Estimates, from a fitted model

Typical value at room temperature, ML-estimated phonon thermal conductivity of Au6 Ge6 Os6 Sm3 Zr2: 2.60 W/(m K)